# A fitted model's guesses

With ML-r²SCAN, we obtain for the (101) surface of Pd3Co3B2 [P21] a r²SCAN adsorption energy of O of -0.5 eV.